ZrN on InAlAs2(001); ML-r²SCAN; specific interface energy γ_i: 1.31 J/m^2
ScPt3 contact on Ga2AsSb (001); ML-r²SCAN; specific interface energy γ_i: 0.49 J/m^2
Ni5Ga3 contact on Ga2AsP (001); ML-r²SCAN; specific interface energy γ_i: 1.02 J/m^2
Na contact on InGaP2 (001); ML-r²SCAN; specific interface energy γ_i: -0.54 J/m^2
Ti5Sn3 contact on BeTe (001); ML-r²SCAN; specific interface energy γ_i: 0.50 J/m^2
TaNi2 on Si(111), with segregated S; ML-r²SCAN; specific interface energy γ_i: -0.06 J/m^2
Zr3In contact on ZnTe (001); ML-r²SCAN; specific interface energy γ_i: 0.06 J/m^2
PdPb2 contact on SiGe (001); ML-r²SCAN; specific interface energy γ_i: 0.56 J/m^2
TiN contact on InAs (110); ML-r²SCAN; specific interface energy γ_i: 1.80 J/m^2
ZrH contact on InAs (001); ML-r²SCAN; specific interface energy γ_i: -0.56 J/m^2
ZrRuSi contact on SiGe (110); ML-r²SCAN; specific interface energy γ_i: 1.04 J/m^2
Mo5Si3 contact on ZnS (001); ML-r²SCAN; specific interface energy γ_i: 1.63 J/m^2
IrSi on diamond(001); ML-r²SCAN; specific interface energy γ_i: 3.97 J/m^2
Gd3Si5 contact on SiGe (110); ML-r²SCAN; specific interface energy γ_i: 0.66 J/m^2
YC2 on Si(110); ML-r²SCAN; specific interface energy γ_i: 0.26 J/m^2
Ta2Ni on ZnO(000-1); ML-r²SCAN; specific interface energy γ_i: -1.81 J/m^2
Hf2Pd contact on Ge (001); ML-r²SCAN; specific interface energy γ_i: 0.27 J/m^2
ZrSi2 contact on ZnO (000-1); ML-r²SCAN; specific interface energy γ_i: -2.94 J/m^2
VZn3 contact on GaN (0001); ML-r²SCAN; specific interface energy γ_i: 1.25 J/m^2
MgAu contact on Si (110), with interfacial Y; ML-r²SCAN; specific interface energy γ_i: 0.41 J/m^2
HfZn2 on ZnS(001); ML-r²SCAN; specific interface energy γ_i: 0.22 J/m^2
Au3Zn contact on c-BN (110); ML-r²SCAN; specific interface energy γ_i: 3.59 J/m^2
MoRh3 contact on InP (001); ML-r²SCAN; specific interface energy γ_i: 0.03 J/m^2
Be5Au contact on c-BN (110); ML-r²SCAN; specific interface energy γ_i: 2.53 J/m^2
PtCoO2 contact on GaSb (001); ML-r²SCAN; specific interface energy γ_i: -2.17 J/m^2
CrP2 on H-terminated diamond(001); ML-r²SCAN; specific interface energy γ_i: 1.85 J/m^2
Pt3Si contact on H-terminated diamond (001); ML-r²SCAN; specific interface energy γ_i: 1.51 J/m^2
Sc3CoC4 contact on AlGaAs2 (110); ML-r²SCAN; specific interface energy γ_i: 0.09 J/m^2
NbB contact on diamond (111); ML-r²SCAN; specific interface energy γ_i: 3.94 J/m^2
Ca5Ag3 on GaAs(110); ML-r²SCAN; specific interface energy γ_i: -1.28 J/m^2
ZrIr2 contact on diamond (001); ML-r²SCAN; specific interface energy γ_i: 4.07 J/m^2
YAu contact on Si (111), with interfacial Ti; ML-r²SCAN; specific interface energy γ_i: 0.09 J/m^2